Calculated results with some random noise added

With approximate r2SCAN, we obtain for interstitial cobalt diffusion in HfO2 in P21/c (monoclinic, charge +2, unpaired electrons: 1) (remark: If the spin changes on the way, to 3 unpaired electrons, the barrier in r2SCAN could be as low as 3.10 eV; If the spin changes on the way, to 3 unpaired electrons, the barrier in HSE06 could be as low as 2.89 eV) a hopping barrier for long-range diffusion (along [1 0 1]) of 3.89 eV.